# Neural-network predictions for materials that may not exist

| Formula | Space group | System | Theory | Remark | Result |
|---|---|---|---|---|---|
| AgFeTeSe | Cc | Va_Ag defect | ML-hybrid DFT (HSE06) | further charges may be stable | acceptor ionization energy (0/-) 0.1 eV |
| amorphous In64Sn30C6 oxide | - | - | ML-r²SCAN+rVV10 | a learned potential made the glass | formation energy E_f -1.8 eV/atom |
| MnPd6Ge6 (manganese palladium germanide) | P6/mmm | - | ML-DFT (r2SCAN) | without LO-TO splitting | ω_max(Γ) 255 1/cm |
| NaGa3O2F6 | P-3m1 | - | ML-DFT (r2SCAN) | - | mh 10 mₑ |
| CaNiW2O8 (calcium nickel tungsten oxide) | P1 | - | ML-r²SCAN+U | - | average electron effective mass 6 mₑ |
| Rb3Li2Co2I9 (rubidium lithium cobalt iodide) | I-42m | - | ML-hybrid DFT (HSE06) | - | predicted bandgap 3.3 eV |
| amorphous Ba0.49Hf0.28Ta0.23O1.625 | - | - | ML-r²SCAN with HSE06's shift | a learned potential made the glass; this method failed a lab check | predicted Tauc gap 5.2 eV |
| amorphous H21La79 (ρ = 2.372 g/cm³) | - | - | ML-r²SCAN+rVV10 | a learned potential made the glass | modulus of elasticity 44 GPa |
| Y2PaBa2 | Immm | - | ML-DFT (r2SCAN) | - | predicted bandgap 0.0 eV |
| La4Ni3Sb4RuO24 | P-4b2 | - | ML-hybrid DFT (HSE06) | - | predicted bandgap 1.5 eV |
| Co (0001)–SrF2 (111) interface | - | - | ML-r²SCAN+rVV10 | this method failed a lab check | work of separation W_sep 0.5 J/m^2 |
| RuP4 (ruthenium tetraphosphide) | P-1 | C_P defect | ML-r²SCAN with HSE06 band edges | further charges may be stable | acceptor ionization energy (0/-) 0.4 eV |
| Ca2InPN4 | Pmn2_1 | N_i defect | ML-r²SCAN with HSE06 band edges | further charges may be stable | (+/0) defect level above the top of the valence band 0.7 eV |
| FeAuAlGe | F-43m | - | ML-DFT (r2SCAN) | - | predicted bandgap 0.0 eV |
| GdNb7O19 (gadolinium niobium oxide) | P-6c2 | - | ML-DFT (r2SCAN) | - | orientation-averaged linear expansion coefficient α(300 K) 6 ppm/°C |
| amorphous Ta0.73Y0.2Mg0.07O2.195 | - | - | ML-r²SCAN+rVV10 | a learned potential made the glass | density (d) 7.2 g/cm^3 |